Calculated results with some random noise added

approximate DFT-HSE06 gives the Ca_Ga–Vac_Ga complex in β-Ga2O3 in C2/m (remark: Ca_Ga–v_Ga(+3) can rearrange into a lower defect; the host may rearrange around Ca_Ga–v_Ga(+3); Ca_Ga–v_Ga can rearrange into a lower defect; v_Ga(+2) can rearrange into a lower defect; the host may rearrange around v_Ga(+2); v_Ga can rearrange into a lower defect) a binding energy (positive if they attract) (Ca_Ga(+1) + v_Ga(+2) → Ca_Ga–v_Ga(+3)) of 1.26 eV.
approximate DFT-HSE06 gives the S_C–O_i complex in 4H-SiC (remark: S_C–O_i(+2) is lower with its parts further apart) a transition level above valence band (+2/0) of 2.1 eV.
approximate DFT-HSE06 predicts that the Sc_Hf–Ti_Hf complex in m-HfO2 (remark: the host may rearrange around Sc_Hf(+1)) has a binding energy (positive if they attract) (Fermi level at the host's own trapped hole's level) of -0.15 eV.
approximate DFT-HSE06 gives the Ta_Mo–H_i complex in 2H-MoS2 in P63/mmc a transition level above valence band (0/-1) of 0.88 eV.
approximate DFT-HSE06 predicts that F on O's site next to F on O's site in alpha-Al2O3 in R-3c has a binding energy (positive if they attract) (F_O(+1) + F_O(+1) → F_O–F_O(+2)) of -0.51 eV.
approximate DFT-HSE06 gives the O_N–Si_Ga complex in GaN a binding energy (positive if they attract) (Fermi level at the conduction band's bottom) of -0.69 eV.
approximate DFT-HSE06 predicts that the Ga_Ti–H_i complex in rutile TiO2 in P42/mnm (remark: sensitive to the host's soft mode) has a transition level above valence band (0/-1) of 3.23 eV.
approximate DFT-HSE06 gives the Ti_Al–Zn_Al complex in AlN (remark: at or just beyond a band edge in HSE06) a transition level above valence band (-1/-2) of 6.54 eV.
approximate DFT-r2SCAN gives diffusion of interstitial Ag in Si3N4 in P63/m (β-phase, 1+ charge state) a migration barrier (along [0 0 1]) of 0.19 eV.
approximate DFT-HSE06 gives Al on Si's site next to Al on Si's site in α-quartz SiO2 in P3221 a binding energy (positive if they attract) (Al_Si(0) + Al_Si(0) → Al_Si–Al_Si(0)) of 0.45 eV.
approximate DFT-r2SCAN gives Vac_In-mediated Si_In diffusion in In2O3 in Ia-3 (bixbyite, 2- charge state) a migration barrier (in all three dimensions) of 1.98 eV.
approximate DFT-r2SCAN predicts that In migration by the vacancy mechanism in Si in Fd-3m (diamond-cubic, on Si's site, paired with a vacancy of Si, charge 0, unpaired electrons: 1) has a migration barrier (in all three dimensions) of 2.44 eV.
approximate DFT-HSE06 gives the Y_La–Vac_La complex in hexagonal La2O3 (remark: the host may rearrange around Y_La–v_La(0); the host may rearrange around v_La(0)) a binding energy (positive if they attract) (between neutral defects) of 0.59 eV.
approximate DFT-HSE06 gives Mg on Hf's site in HfZrO4 in Pc (an ordered alloy) (remark: the host may rearrange around Mg_Hf(+1); a lower state of Mg_Hf(+1) may be missing; the host may rearrange around Mg_Hf(0)) a transition level above valence band (+1/0) of 0.6 eV.
approximate DFT-r2SCAN gives Cu migration by the interstitial mechanism in LiTaO3 in R3c (rhombohedral, charge +2, unpaired electrons: 1) a migration barrier (within the (0 0 1) plane) of 1.39 eV.
approximate DFT-r2SCAN predicts that diffusion of interstitial Cl in InP (1+ charge state) has a migration barrier (in all three dimensions) of 1.15 eV.
approximate DFT-r2SCAN predicts that Zr migration by the interstitial mechanism in InGaAs2 in P-4m2 (ordered zinc-blende, charge +2) has a migration barrier (within the (0 0 1) plane) of 0.69 eV.
approximate DFT-HSE06 predicts that Be on Ga's site next to a vacancy of Sb in zinc-blende GaSb in F-43m (remark: the host may rearrange around Be_Ga–v_Sb(-2); v_Sb(-1) can rearrange into a lower defect; v_Sb can rearrange into a lower defect) has a binding energy (positive if they attract) (Be_Ga(-1) + v_Sb(-1) → Be_Ga–v_Sb(-2)) of -0.04 eV.
approximate DFT-r2SCAN predicts that Vac_Mg-mediated Ca_Mg diffusion in MgO (2- charge state) has a migration barrier (in all three dimensions) of 2.34 eV.
approximate DFT-HSE06 predicts that Al on C's site next to B on C's site in C in Fd-3m has a transition level above valence band (-1/-2) of 3.93 eV.
approximate DFT-HSE06 predicts that the As_Ge–Sb_Ge complex in tetragonal GeO2 has a binding energy (positive if they attract) (As_Ge(-1) + Sb_Ge(+1) → As_Ge–Sb_Ge(0)) of 0.27 eV.
approximate DFT-HSE06 predicts that Pt migration by the interstitial mechanism in Si2N2O in Cmc21 (orthorhombic, charge 0) has a migration barrier (along [0 0 1]) of 0.79 eV.
approximate DFT-r2SCAN gives Vac_Mo-mediated Ni_Mo diffusion in Mo a migration barrier (in all three dimensions) of 1.45 eV.
approximate DFT-HSE06 predicts that the As_B–C_As complex in cubic BAs (remark: As_B–C_As can rearrange into a lower defect) has a binding energy (positive if they attract) (As_B(0) + C_As(-1) → As_B–C_As(-1)) of 1.76 eV.